Estimates, from a fitted model

Columns: ML-estimated lattice constant a [ångströms]; ML-estimated thermal conductivity [W/(cm K)]; ML-estimated enthalpy of formation ΔH_f [eV per atom]; ML-estimated θ_D [kelvin]; ML-estimated polycrystalline Young's modulus [GPa]
Pd(Bi2Co3)2 intermetallic (P-6m2, hexagonal) 6.013, 0.102, 0.06, 220, 112
potassium cobalt oxide (KCo5O8) (P4332, cubic) 8.12, 0.057, -1.36, 440, 136
LaCu2Pt2C (I4/mmm) 4.210, 0.153, -0.44, 250, 139
Sm4CdCo intermetallic (F-43m, cubic) 14.17, 0.0078, -0.23, 180, 58
cadmium cobalt selenide (Cd0.8Co0.2Se) (P63mc, hexagonal) 4.907, 0.0186, -0.63, 190, 44.3
BrC2CoO6Rb3 (Fd-3, cubic) 9.72, 0.0127, -1.79, 260, 38.9
B2GdNi3 (P6/mmm, hexagonal) 5.287, 0.278, -0.49, 470, 235
samarium cobalt tin germanide (Sm3Co4Sn11.8Ge1.2) (Pm-3n, cubic) 9.02, 0.117, -0.40, 270, 114
LuO6SbSr2 (Fm-3m, cubic) 7.41, 0.0308, -3.03, 450, 196
Na2YCd intermetallic (F-43m, cubic) 7.79, 0.363, -0.08, 200, 26.9
AlTiRh2 intermetallic (Fm-3m, cubic) 5.971, 0.212, -0.97, 410, 230
B2CIr2Tb (I4/mmm, tetragonal) 3.727, 0.213, -0.59, 330, 205
rubidium cobalt fluoride (Rb3CoF6) (I4/mmm, tetragonal) 7.65, 0.0121, -2.73, 240, 38.0
YYbV1.92P0.08O8 (I41/amd, tetragonal) 7.33, 0.052, -3.16, 440, 145
lithium aluminum cadmium fluoride (LiAlCdF6) (P-31c, trigonal) 4.935, 0.0316, -3.27, 420, 89
PbAu3 intermetallic (I4/mmm, tetragonal) 6.022, 0.375, -0.02, 130, 52
BaSr2Fe3 intermetallic (P6/mmm, hexagonal) 6.303, 0.0323, 0.15, 170, 28.5
LaAl3B0.22Si0.78 (P4mm) 5.726, 0.196, -0.46, 420, 128
SrTlRh (P-62m) 6.92, 0.168, -0.38, 180, 67
Al8LuS4 (I4/mmm, tetragonal) 5.785, 0.144, -0.74, 380, 95
Ba2I2O2Pt (I4/mmm, tetragonal) 4.518, 0.0155, -2.00, 160, 46.3
GdCd3P3 (P63/mmc) 4.239, 0.0278, -0.61, 260, 85
HoAl3.2Ga3B0.8O12 (R32, rhombohedral) 9.41, 0.0332, -3.00, 610, 224
LiSrGaF6 (P321) 5.793, 0.0243, -3.46, 360, 66
LiNi2 (Fd-3m) 6.42, 0.489, -0.06, 420, 136
niobium tin selenide (NbSnSe) (P4/nmm, tetragonal) 4.079, 0.053, -0.61, 270, 121
Sb3Pd0.95Ni0.05 (Im-3) 9.02, 0.104, -0.27, 220, 89
gallium copper sulfide (Ga2CuS2) (I41/amd, tetragonal) 4.288, 0.0294, -0.70, 290, 77
Ce3HfBi5 intermetallic (P63/mcm, hexagonal) 9.82, 0.0300, -0.88, 160, 74
calcium cobalt niobium oxide (Ca3CoNb2O9) (P-3m1, trigonal) 5.259, 0.0192, -2.98, 530, 185
GaCo2Ir (Fm-3m) 5.168, 0.325, -0.23, 300, 182
HgN4Se4ZnZr4 (I-4, tetragonal) 8.43, 0.0232, -1.33, 300, 118